Predictions of a model fitted to DFT for real and hypothetical materials (not calculations)

junction between In0.25Ga0.75As and In0.125Al0.875As0.4375Sb0.5625, strained to In0.75Al0.25As (001) by ML-HSE06 + spin-orbit coupling (remark: this method failed a lab check) => conduction band offset of the second layer with respect to the first layer 1.03 eV
body-centered cubic lithium (111)/orthorhombic magnesium germanium nitride (010) stack by ML-r2SCAN+rVV10 with HSE06 band edges (remark: this method failed a lab check) => Schottky barrier Φn 1.66 eV
tetragonal Pt3Ge (101)/orthorhombic yttrium fluoride (010) stack by ML-r2SCAN+rVV10 with HSE06 band edges (remark: this method failed a lab check) => Schottky barrier Φn 4.36 eV
AlSnAsO6 in P-31c, (0001) surface by ML-DFT (r2SCAN) => r2SCAN-calculated oxygen adsorption energy ΔE_O 3.39 eV
La3Ti2N5 in I4/mmm, (105) surface by ML-DFT (r2SCAN) => E_vac − EF 2.57 eV
MnK16Ge7O24(010) surface in P1 by ML-DFT (r2SCAN) => γ_surf 0.42 J m⁻²
Ag6Nb2Se4S5 in P-4m2, niobium antisite on the silver site by ML-r2SCAN with HSE06 band edges (remark: further charges may be stable) => (+/0) CTL above the VBM 0.58 eV
1L-Bi2Se3 on a lead (110) electrode by ML-r2SCAN+rVV10 with HSE06 band edges (remark: this method failed a lab check) => Schottky barrier Φn -0.84 eV
tungsten (110)/sodium chloride (110) stack by ML-r2SCAN+rVV10 with HSE06 band edges => Schottky barrier Φn 2.11 eV
BiNaGeS4 in P4/nnc by ML-r2SCAN+rVV10 => K0 29.0 GPa
Nb21B8W3(011) surface in P-1 by ML-DFT (r2SCAN) => E_vac − EF 3.81 eV
crystalline Ta3WC4/a-HfO2 interface by ML-DFT (r2SCAN) (remark: a learned potential made the glass) => work of separation with slabs frozen at the interface geometry 1.91 J m⁻²
molybdenum (110)/tungsten trioxide (010) stack by ML-r2SCAN+rVV10 (remark: this method failed a lab check) => separation work 1.85 J m⁻²
Mn2NbZr in P4_2/mmc by ML-r2SCAN, quasi-harmonic to first order => mean linear thermal expansion coefficient at 300 K from r2SCAN 9.9 ppm/°C
Cd2GeSiAs4 in I-4, gold-on-cadmium substitution by ML-hybrid DFT (HSE06) (remark: further charges may be stable) => (+/0) CTL above the VBM 0.08 eV
tetragonal copper dialuminide (110)/cubic boron arsenide (111)B stack, coincidence cell 2 by ML-r2SCAN+rVV10 with HSE06 band edges (remark: this method failed a lab check) => Schottky barrier Φn 1.41 eV
bismuth (0001)/molybdenum dioxide (100) stack by ML-r2SCAN+rVV10 (remark: this method failed a lab check) => separation work 0.51 J m⁻²
amorphous SiO2/HfO2 with a mixed-oxide dipole layer (75% Cs, 25% Y) by ML-DFT (r2SCAN) (remark: a learned potential made the glass; this method failed a lab check; the HfO2 is largely crystalline) => shift in threshold voltage -1.790 V
C8H13N2O5P in C2 by ML-r2SCAN+rVV10 => estimated bandgap energy 4.45 eV
junction between In0.5Ga0.5As and cadmium telluride, strained to InP (001) by ML-HSE06 + spin-orbit coupling (remark: this method failed a lab check) => valence band offset of the first layer with respect to the second layer -0.32 eV
Rb2Ag2ZrSe3S in P1 by ML-r2SCAN and r2SCAN+rVV10 => total (electronic + ionic) dielectric constant 8.2
Cs5SnBi2P in Pnma by ML-r2SCAN+rVV10 => shear modulus 6.5 GPa
iridium (001)/potassium magnesium fluoride (110) stack by ML-r2SCAN+rVV10 with HSE06 band edges => Schottky barrier Φn 4.10 eV
GaSc3S2 in Immm by ML-DFT (r2SCAN) => ωp 2.94 eV
Mg3TiZn16Si5Sn15(113) surface in P4/mmm by ML-DFT (r2SCAN) => E_vac − EF 4.25 eV
Cu2CdCaP4O14(3-12) surface in P-1 by an ML model of the study of adsorption in HSE06+D4 (starting from r2SCAN's structures) => adsorption energy E_ads of OH calculated using HSE06 with the D4 dispersion correction 1.78 eV
Al5P3S3(001) surface in Pmm2, from the bulk band edges by ML-r2SCAN+rVV10 => E_vac − E_VBM 6.41 eV
non-crystalline 37SiO2·34MgO·29BaO by ML-DFT (r2SCAN) (remark: a learned potential made the glass) => estimated electronic gap counting tail states 4.05 eV
non-crystalline Ge55C45 (2.414 g/cm3) by ML-r2SCAN+rVV10 (remark: a learned potential made the glass) => tensile modulus 158 GPa
junction between lead metastannate and Y0.5Bi0.5ScO3, strained to BaSn0.5Ge0.5O3 (001) by an ML model of a dielectric-dependent hybrid + spin-orbit coupling (remark: this method failed a lab check) => conduction band offset of the second layer with respect to the first layer 1.41 eV
Ga4ZnAs4Te in I-4 by ML-DFT (r2SCAN) => K0 65 GPa
La2Se2S in C2/m, neutral S vacancy, S-rich by ML-DFT (r2SCAN) => E_f 4.85 eV